Y8Zn12SiGe3 (space group P-6m2); ML-r2SCAN; cohesion energy 3.38 eV per atom
Ca₂ZrO₃ (space group #71); ML-r2SCAN; cohesion energy 6.08 eV per atom
K₆PtF₁₂ (space group #148); ML-r2SCAN; cohesion energy 3.49 eV per atom
CaHf₄N₆ (space group #10); ML-r2SCAN+rVV10; cohesion energy 7.14 eV per atom
Bi6VO12 (space group R-3); ML-r2SCAN+rVV10; cohesion energy 4.37 eV per atom
BaMgNiGa₂ (space group #123); ML-r2SCAN; cohesion energy 3.15 eV per atom
Mn₄TeSe₃ (space group #6); ML-r2SCAN+rVV10; cohesion energy 3.84 eV per atom
Co₅ZnNb₄ (space group #123); ML-r2SCAN; cohesion energy 5.18 eV per atom
Sr₃TiIrO₇ (space group #107); ML-r2SCAN; cohesion energy 5.85 eV per atom
Rb₆Mg₃NiMoAs₆ (space group #15); ML-r2SCAN+rVV10; cohesion energy 2.89 eV per atom
PrMg₂Sb₂ (space group #164); ML-r2SCAN+rVV10; cohesion energy 3.53 eV per atom
SrZrSb₂ (space group #123); ML-r2SCAN; cohesion energy 4.04 eV per atom
tricobalt tetraselenide (Co₃Se₄) (space group #12); ML-r2SCAN+rVV10; cohesion energy 3.99 eV per atom
GaHf₄S₈ (space group #166); ML-r2SCAN+rVV10; cohesion energy 5.77 eV per atom
Ba₂₁Lu₆O₂₆ (space group #71); ML-r2SCAN; cohesion energy 5.60 eV per atom
BeZn₅As₄ (space group #73); ML-r2SCAN+rVV10; cohesion energy 2.58 eV per atom